{"formula": "Cs2Ni2RhS4", "sg": "Fmmm", "xc": "ML-DFT-r2SCAN", "c_V(298 K) [J/g·K]": 0.33}
{"formula": "Sn6S7", "sg": "P-1", "xc": "ML-r2SCAN+U", "c_V(298 K) [J/g·K]": 0.33}
{"formula": "ScCoNi2C", "sg": "P4/mmm", "xc": "ML-DFT-r2SCAN", "c_V(298 K) [J/g·K]": 0.46}
{"formula": "Ca3ScIBr8", "sg": "R3m", "xc": "ML-r2SCAN+rVV10", "c_V(298 K) [J/g·K]": 0.34}
{"formula": "MnVSbO6", "sg": "C2/c", "xc": "ML-r2SCAN+U", "c_V(298 K) [J/g·K]": 0.51}
{"formula": "SrV2O6", "sg": "C2/m", "xc": "ML-DFT-r2SCAN", "c_V(298 K) [J/g·K]": 0.58}
{"formula": "Hg2MgTe2S", "sg": "Cmc21", "xc": "ML-r2SCAN+rVV10", "c_V(298 K) [J/g·K]": 0.20}
{"formula": "CaAl2P2O7", "sg": "R32", "xc": "ML-DFT-r2SCAN", "c_V(298 K) [J/g·K]": 0.75}
{"formula": "Sb5As3P2N10", "sg": "Cm", "xc": "ML-r2SCAN+rVV10", "c_V(298 K) [J/g·K]": 0.35}
{"formula": "BaAt2", "sg": "P-3m1", "xc": "ML-r2SCAN+rVV10", "c_V(298 K) [J/g·K]": 0.14}
{"formula": "ZrTi3Ni4Sn2", "sg": "P4/mbm", "xc": "ML-DFT-r2SCAN", "c_V(298 K) [J/g·K]": 0.33}
{"formula": "Mg4In2S6O25", "sg": "P-3", "xc": "ML-DFT-r2SCAN", "c_V(298 K) [J/g·K]": 0.64}
{"formula": "Sm3NbO7", "sg": "P21/c", "xc": "ML-DFT-r2SCAN", "c_V(298 K) [J/g·K]": 0.34}
{"formula": "PaCl4H", "sg": "I-4", "xc": "ML-r2SCAN+rVV10", "c_V(298 K) [J/g·K]": 0.35}
{"formula": "Ba3Te10W14S30", "sg": "P31m", "xc": "ML-DFT-r2SCAN", "c_V(298 K) [J/g·K]": 0.24}
{"formula": "AsOBr", "sg": "Pmmn", "xc": "ML-r2SCAN+U+rVV10", "c_V(298 K) [J/g·K]": 0.38}